Machine-learning estimates, not calculations

ZB GaAs, Se_As-Si_As complex; ML-estimated HSE06; binding energy (attraction positive) for Se_As(+1) + Si_As(-1) → Se_As–Si_As(0) 0.28 eV
β-Si3N4, O interstitial beside an Al atom occupying a Si site; ML-estimated HSE06; stabilization energy of the pair in Al_Si(-1) + O_i(-2) → Al_Si–O_i(-3) -0.82 eV